Rough figures, taken from calculations and perturbed at random

Crystal, Space group, System, Method, Remark, Result
GaN, -, carbon–scandium defect pair (C_N–Sc_Ga), approximate HSE06, the host may rearrange around C_N(+3), pair binding energy for (C_N–Sc_Ga)⁺³ from C_N⁺³ + Sc_Ga⁰ (isolated defects minus complex) 0.63 eV
HfO2, Pca21, "vanadium migration by the interstitial mechanism, polar orthorhombic, charge +5", approximate HSE06, -, migration energy barrier along the [0 0 1] direction 2.25 eV